{"formula": "C3I6ClN3", "sg": "P2_1/c, #14", "xc": "ML-r²SCAN+rVV10 shifted to the HSE06 gap", "efficiency of an ideal solar cell 0.5 μm thick by direct absorption [%]": 4.3}
{"formula": "K2LiMnF6", "sg": "P21/c", "xc": "ML-r²SCAN shifted to the HSE06 gap", "efficiency of an ideal solar cell 0.5 μm thick by direct absorption [%]": 0.3}
{"formula": "Ag2Rh2ZrS6", "sg": "C2/m, #12", "xc": "ML-r²SCAN shifted to the HSE06 gap", "efficiency of an ideal solar cell 0.5 μm thick by direct absorption [%]": 23.2}
{"formula": "CdZn4Te5", "sg": "P3m1, #156", "xc": "ML-r²SCAN+rVV10 shifted to the HSE06 gap", "efficiency of an ideal solar cell 0.5 μm thick by direct absorption [%]": 21.0}
{"formula": "MgBTe2", "sg": "P21", "xc": "ML-r²SCAN shifted to the HSE06 gap", "efficiency of an ideal solar cell 0.5 μm thick by direct absorption [%]": 19.5}
{"formula": "Sn12H18N4O", "sg": "P-1, #2", "xc": "ML-r²SCAN+rVV10 shifted to the HSE06 gap", "efficiency of an ideal solar cell 0.5 μm thick by direct absorption [%]": 17.9}
{"formula": "CsCuPTe2Se", "sg": "P21/c", "xc": "ML-r²SCAN shifted to the HSE06 gap", "efficiency of an ideal solar cell 0.5 μm thick by direct absorption [%]": 22.7}
{"formula": "UHgF6", "sg": "P2/c, #13", "xc": "ML-r²SCAN+rVV10 shifted to the HSE06 gap", "efficiency of an ideal solar cell 0.5 μm thick by direct absorption [%]": 1.1}
{"formula": "Ba2Lu(BO3)2Cl", "sg": "P21/m", "xc": "ML-r²SCAN shifted to the HSE06 gap", "efficiency of an ideal solar cell 0.5 μm thick by direct absorption [%]": 0.0}
{"formula": "ScGe2Sb3Te3Se7", "sg": "P21", "xc": "ML-r²SCAN+rVV10 shifted to the HSE06 gap", "efficiency of an ideal solar cell 0.5 μm thick by direct absorption [%]": 25.0}
{"formula": "Na13Nd2P4N11Cl6", "sg": "P-1", "xc": "ML-r²SCAN shifted to the HSE06 gap", "efficiency of an ideal solar cell 0.5 μm thick by direct absorption [%]": 0.0}
{"formula": "HgAlIO6", "sg": "P-31c, #163", "xc": "ML-r²SCAN shifted to the HSE06 gap", "efficiency of an ideal solar cell 0.5 μm thick by direct absorption [%]": 2.2}